| crystal | symmetry | system | theory | remark | result |
|---|---|---|---|---|---|
| monoclinic Sr-Pd-Cu compound Sr2PdCu | P21/m, monoclinic | - | ML-r2SCAN+rVV10 | - | plasma frequency ω_p 3.84 eV |
| Sr0.5Ca0.5SnO3/SrSnO3 on SrZr0.5Ti0.5O3(001) | - | - | an ML model of a dielectric-dependent hybrid + spin-orbit coupling | this method failed a lab check | E_c(SrSnO3) - E_c(Sr0.5Ca0.5SnO3) -0.15 eV |
| cubic Ca3ZnO4 (calcium zinc oxide) | Pm-3m, cubic | V_Ca, at the chemical potential limit most favorable to the defect | ML-r2SCAN with HSE06 band edges | further charges may be stable | formation energy with the Fermi level at midgap 0.47 eV |
| Ni3Ga on AlN(000-1) | - | - | ML-r2SCAN with HSE06 band edges | this method failed a lab check | electron injection barrier 3.15 eV |
| rhombohedral Li3GeSb3Se7 | R3m, rhombohedral | - | ML-r2SCAN meta-GGA | - | elastic shear modulus 20.0 GPa |
| Au(001)/rock salt-type LiF(110) | - | - | ML-r2SCAN+rVV10 with HSE06 band edges | - | electron injection barrier 6.49 eV |
| monoclinic SrCu4P4O16 | Pm, monoclinic | - | ML-r2SCAN meta-GGA | - | m_e* 4.4 m_e |
| rhombohedral PaHI2 | R3m, rhombohedral | - | ML-r2SCAN+rVV10 | - | estimated energy band gap 0.00 eV |
| AlN(10-10) contacted by YC2 | - | - | ML-r2SCAN meta-GGA | - | interface energy per unit area 1.64 J/m^2 |
| tetragonal Mg-Au-Al compound Mg3Au4Al(001) surface | P4/mmm, tetragonal | - | ML-r2SCAN meta-GGA | - | surface energy 1.07 J/m^2 |
| tetragonal Zr-Mn-Ni compound ZrMn2Ni9 | P4/mmm, tetragonal | - | ML-r2SCAN meta-GGA | - | B_0 184 GPa |
| InP0.6875Sb0.3125/In0.125Al0.875As0.625Sb0.375 on In0.625Ga0.375As(001) | - | - | ML-HSE06 + spin-orbit coupling | this method failed a lab check | E_c(In0.125Al0.875As0.625Sb0.375) - E_c(InP0.6875Sb0.3125) 0.70 eV |
| K2PdCl4(100) [P4/mmm] deposited on BaAl2O4(0001) [P6322] | - | - | ML-r2SCAN+rVV10 with HSE06 band edges | - | E_v(K2PdCl4) - E_v(BaAl2O4) -0.01 eV |
| monoclinic K8Al5TeAs6P | C2, monoclinic | V_As, at the chemical potential limit most favorable to the defect | ML-r2SCAN with HSE06 band edges | further charges may be stable | formation energy with the Fermi level at midgap 1.36 eV |
| Y4Sc2TiSi5 | P63/mmc | - | ML-r2SCAN meta-GGA | - | estimated energy band gap 0.00 eV |
| cubic ZnAs2 (zinc arsenide) | F-43m, cubic | at a temperature of 300 K | ML-r2SCAN+rVV10 | - | κ_L (isotopically pure) 13.2 W m-1 K-1 |